Q: What does ML-r2SCAN meta-GGA give for Ca2(C2O4)Br2·2H2O (C2/m)?
A: The ΔEf is -1.72 eV atom⁻¹.